ML-DD-RSH-CAM predicts that F on the O site (FO) in Ga2GeO4F2 [Pnma, #62] (remark: further charges may be stable) has an E(0/-) - E_VBM of 6.54 eV.
ML-r2SCAN+D4 predicts that W3Se2O14 [P1, #1] has a bulk modulus of 44.4 GPa.
ML-r2SCAN with HSE06 band edges gives ZrRu2 on Si(111), with segregated In (remark: this method failed a lab check) an n-type SBH of 0.46 eV.
ML-r2SCAN+D3 predicts that a-Ge12Sb3Te73Si12 (remark: a learned potential made the glass) has an estimated bandgap without tail states of 1.03 eV.
ML-hybrid DFT (HSE06) predicts that C6Li2CaO4S [Pbcm, #57] has an estimated Eg of 3.36 eV.
ML-DFT (r2SCAN) gives CaTi2IrO8 [Cmmm] a formation energy of -2.40 eV/atom.
ML-r2SCAN+rVV10 predicts that arsenic trisulfide (As2S3) [R-3m, #166] (for T = 300 K) has a lattice contribution to thermal conductivity in the isotopically pure limit of 2.14 W/m·K.
ML-r2SCAN on a learned potential's paths gives migration of the Sc vacancy in GdSc3PAtO8 [R3m, #160] (ion charge: 3, path: the easiest) a diffusion barrier of 2.08 eV.
ML-DFT (r2SCAN) gives MgSc3Zn2B3O12 [Cm, #8] a high-frequency dielectric constant ε∞ (r2SCAN) of 3.58.
ML-DFT (r2SCAN) gives Ba3Zn9Ge5P [Pnnm, #58] a formation energy of -0.42 eV/atom.
ML-DFT (r2SCAN) gives a neutral vanadium vacancy (Vac_V) in VPt2Te4 [Imma, #74] (V-rich growth conditions) a ΔEf of 2.17 eV.
ML-r2SCAN+rVV10 with HSE06 band edges gives face-centered cubic Al(111)/tetragonal Ba2ZnN2(110) (remark: this method failed a lab check) an n-type SBH of -0.01 eV.
ML-DFT (r2SCAN) predicts that LiSr3Sn [Pm-3m, #221] (remark: without LO-TO splitting) has a top zone-centre optical mode of 230 cm⁻¹.
ML-r2SCAN+rVV10 gives the (010) surface of Cs2MgGeTe4 [C2] an E_surf of 0.20 J m⁻².
ML-DFT (r2SCAN) predicts that a-Fe55B30Si15 (remark: a learned potential made the glass) has an energy of formation of -0.04 eV/atom.
ML-DFT (r2SCAN) gives Ti4Ni15Al [P4/mmm] a shear modulus μ of 108 GPa.
ML-r2SCAN+rVV10 predicts that Na(110) on Ta2O5(110) (B-type pentoxide structure) (remark: this method failed a lab check) has a work of separation of 1.17 J m⁻².
ML-DFT (r2SCAN) gives ErAu on Si(111), with segregated F an interfacial energy σ of -1.02 J m⁻².
ML-hybrid DFT (HSE06) predicts that lithium hexafluorotitanate (Li2TiF6) [R-3c, #167] has an estimated Eg of 6.97 eV.
ML-DFT (r2SCAN) gives Hf2V8FeIr [P3m1] a bare plasma frequency ωpl of 2.57 eV.
ML-DFT (r2SCAN) gives Ba4GaO [Pmn2_1, #31] a bulk modulus of 17.9 GPa.
ML-PBE0 predicts that Cs3NbO4 [P6_3mc, #186] has a high-frequency dielectric constant of 2.63.
ML-r2SCAN+rVV10 with HSE06 band edges predicts that the cubic Mg2Sn(111)/monoclinic SrNb2O6(010) heterojunction, fit 2 has a valence band step from the substrate to the film of 4.51 eV.
ML-hybrid DFT (HSE06) predicts that Zn2SiS4 [I-42m] has a high-frequency dielectric constant of 4.88.